Surrogate-model predictions

[ML-predicted r²SCAN+rVV10] Fm-3m Ag(110) on I4/mmm Ba2ZnN2(101) (remark: this method failed a lab check: work of separation): work of interfacial separation = 1 J m-2
[ML-predicted r²SCAN+rVV10] LaCuO2 (01-12) (R-3m) covered by Te2SO7 (010) (Pmn21): work of interfacial separation = 0.3 J m-2
[ML-predicted r²SCAN+rVV10] CuTe (001) (Pmmn) covered by PdSi (011) (Pnma): work of interfacial separation = 0.6 J m-2
[ML-predicted r²SCAN+rVV10] Ta2Ni (101) (I4/mcm) covered by Ti6Ge5 (110) (Ibam): work of interfacial separation = 4.9 J m-2
[ML-predicted r²SCAN+rVV10] TiRe (110) (Pm-3m) covered by CaTi2O4 (021) (Cmcm): work of interfacial separation = 3.9 J m-2
[ML-predicted r²SCAN+rVV10] TiSi2 (010) (Cmcm) covered by Co2B (110) (I4/mcm): work of interfacial separation = 4.9 J m-2
[ML-predicted r²SCAN+rVV10] TaNi2 (110) (I4/mmm) covered by LaSn3 (111) (Pm-3m): work of interfacial separation = 2.8 J m-2
[ML-predicted r²SCAN+rVV10] Pm-3m ScPt(111) on Pnma Sb2Se3(100) (remark: this method failed a lab check: work of separation): work of interfacial separation = 2.2 J m-2
[ML-predicted r²SCAN+rVV10] Pnma SrZrO3(001) on Fd-3m Mg2GeO4(110): work of interfacial separation = 3.1 J m-2
[ML-predicted r²SCAN+rVV10] Pr2O2Se (01-11) (P-3m1) covered by Ti2InN (0001) (P63/mmc) (remark: this method failed a lab check: work of separation): work of interfacial separation = 2.1 J m-2
[ML-predicted r²SCAN+rVV10] KH (110) (Fm-3m) covered by BaHCl (001) (P4/nmm): work of interfacial separation = 0.2 J m-2
[ML-predicted r²SCAN+rVV10] CdF2 (110) (Fm-3m) covered by ZnF2 (110) (P42/mnm): work of interfacial separation = 0.8 J m-2
[ML-predicted r²SCAN+rVV10] KHgF3 (110) (Pm-3m) covered by YB2 (11-20) (P6/mmm) (remark: this method failed a lab check: work of separation): work of interfacial separation = 3.4 J m-2
[ML-predicted r²SCAN+rVV10] Ti3B4 (001) (Immm) covered by Mo (110) (Im-3m): work of interfacial separation = 3.9 J m-2
[ML-predicted r²SCAN+rVV10] P6422 TaSi2(0001) on Pm-3m NdHg(111): work of interfacial separation = 2.5 J m-2
[ML-predicted r²SCAN+rVV10] LuN (100) (Fm-3m) covered by ZnS (100) (F-43m): work of interfacial separation = 1.2 J m-2
[ML-predicted r²SCAN+rVV10] P63/mmc Be(0001) on F-43m GaSb(110) (remark: this method failed a lab check: work of separation): work of interfacial separation = 1.2 J m-2
[ML-predicted r²SCAN+rVV10] film of Al (111) on Mo2B (101) (remark: this method has passed no lab check, and failed one on pairs that react): work of separation (WoS) = 3.8 J m-2
[ML-predicted r²SCAN+rVV10] RuO2 (110) (P42/mnm) covered by YSi2 (001) (I41/amd): work of interfacial separation = 3.1 J m-2
[ML-predicted r²SCAN+rVV10] film of Pt (111) on MgWO4 (−111) (remark: this method failed a lab check: a work of adhesion's change between two substrates): work of separation (WoS) = 0.9 J m-2
[ML-predicted r²SCAN+rVV10] YTaO4 (001) (P2/c) covered by Rb2S3 (010) (Cmc21): work of interfacial separation = 0.7 J m-2
[ML-predicted r²SCAN+rVV10] I4/mmm Bi2O2Te(101) on Cmcm InVO4(010): work of interfacial separation = 0.6 J m-2
[ML-predicted r²SCAN+rVV10] P63/mmc Be(0001) on C2/c BiO2(111) (remark: this method failed a lab check: work of separation): work of interfacial separation = 5.2 J m-2
[ML-predicted r²SCAN+rVV10] Mg2NF (101) (I41/amd) covered by CaPtF6 (01-12) (R-3): work of interfacial separation = 1.1 J m-2